Surrogate-model predictions for materials that may not exist.

Calculations on Ag3In2Ga4 in C2/c with ML-r²SCAN yield a density of 7.72 g/cm³. With ML-r²SCAN, we obtain for P12RhGe3 in Pmmm a plasmonic quality −ε1/ε2 at 633 nm of 0.02. With ML-r²SCAN, we obtain for Pd5Sb2 in P63cm a plasmonic quality −ε1/ε2 at 633 nm of 0.25. With ML-r²SCAN, we obtain for Ca5AuPt2 in P-6m2 an elastic constant (C12) of 39 GPa.